Calculated results with some random noise added

With approximate HSE06, we obtain for S migration by the vacancy mechanism in GaAs (F-43m) (zinc-blende, on As's site, paired with a vacancy of As, charge +2) (remark: The guest and the vacancy have formal charges of one sign, so they may repel, and be kept together only by the definition) a ΔE_m for 3D migration of 2.4 eV.
Calculations on the (F_O + V_O) complex in bixbyite diindium trioxide with approximate HSE06 yield an association energy for (F_O-V_O)•• from F_O• + V_O• (energy released on pairing) of -0.33 eV.
Calculations on N on O's site next to a vacancy of Mg in MgO (Fm-3m) with approximate HSE06 (remark: N_O–v_Mg can rearrange into a lower defect) yield a trap depth E_c − E_t (+/-) of 4.28 eV.
Calculations on the (Cl_S + Re_W) complex in 2H-tungsten(IV) sulfide (P6_3/mmc, no. 194) with approximate HSE06 yield a trap level E_t − E_v (+/0) of 0.52 eV.
With approximate r²SCAN, we obtain for the vanadium–vacancy pair moving on the Ta sublattice in rocksalt tantalum(IV) carbide (Fm-3m, no. 225) (remark: The lowest form has the vacancy as far from the guest as the definition allows, so they may repel, and be kept together only by the definition) a ΔE_m for 3D migration of 5.06 eV.
With approximate HSE06, we obtain for the (V_Al + V_O) complex in theta-aluminum(III) oxide (C2/m, no. 12) an association energy for neutral pair from neutral constituents (energy released on pairing) of 7.45 eV.
Calculations on the (P_Ge + F_i) complex in zincblende SiGe (F-43m, no. 216) (atomically ordered alloy) with approximate HSE06 (remark: F_i can rearrange into a lower defect) yield an association energy for neutral pair from neutral constituents (energy released on pairing) of 1.45 eV.
Calculations on diffusion of interstitial vanadium in orthorhombic disilicon dinitride oxide (Cmc2_1, no. 36) (2+ charge state, unpaired electrons: 3) with approximate HSE06 yield a barrier to migration in the [0 0 1] direction of 0.49 eV.
Calculations on the (La_Zr + N_O) complex in tetragonal zirconium(IV) silicate (ZrSiO4) (I4_1/amd, no. 141) with approximate HSE06 (remark: La_Zr–N_O(+3) may not be converged; the host may rearrange around La_Zr–N_O(+3)) yield a trap level E_t − E_v (3+/+) of 1.4 eV.
With approximate HSE06, we obtain for the (In_Sn + Zn_Sn) complex in tetragonal rutile tin(IV) oxide a trap level E_t − E_v (2-/3-) of 1.67 eV.
Calculations on Al on Si's site next to interstitial H in 4H-SiC (P63mc) with approximate HSE06 yield a trap depth E_c − E_t (0/2-) of 0.22 eV.
Calculations on P on Se's site next to Ta on W's site in 2H-WSe2 (P63/mmc) with approximate HSE06 yield an association energy for (P_Se-Ta_W)′ from P_Se× + Ta_W′ (energy released on pairing) of -0.1 eV.
Calculations on the (F_N + P_N) complex in gallium mononitride (GaN) with approximate HSE06 yield an association energy for (F_N-P_N)•• from F_N•• + P_N× (energy released on pairing) of 0.19 eV.
Calculations on the (Al_Zn + Cl_S) complex in cubic zinc monosulfide with approximate HSE06 (remark: the host may rearrange around Al_Zn–Cl_S(0)) yield an association energy for (Al_Zn-Cl_S)× from Al_Zn• + Cl_S• + 2 e⁻ (energy released on pairing) of 0.68 eV.
With approximate HSE06, we obtain for the (Ge_Y + O_i) complex in C-type yttrium sesquioxide (remark: the host may rearrange around Ge_Y–O_i(+3)) an association energy for Fermi level at the host's own trapped hole's level (energy released on pairing) of 0.61 eV.
With approximate HSE06, we obtain for Sn on Ga's site next to a vacancy of In in InGaZnO4 (P2/m) (an ordered alloy) (remark: Sn_Ga–v_In(+2) can rearrange into a lower defect; the host may rearrange around Sn_Ga–v_In(+2); a lower state of Sn_Ga–v_In(+2) may be missing; Sn_Ga–v_In can rearrange into a lower defect; the host may rearrange around v_In(0)) an association energy for (Sn_Ga-V_In)•• from Sn_Ga• + V_In× + h⁺ (energy released on pairing) of 0.88 eV.